Estimates, from a fitted model

Columns: ML-estimated Debye temperature Θ_D [K]; ML-estimated highest optical mode frequency [meV]
Hg7Re3: 180 24.1
BBrFH3O3V7: 470 165
CePbPt2: 171 20.4
MgN3: 448 271
InMg2Rh2: 291 37.3
NdTmNi3B5: 508 96.1
hexagonal Ca3O9Ru2Sm (No. 194): 445 90.1
BaIn2Pd2: 182 20.7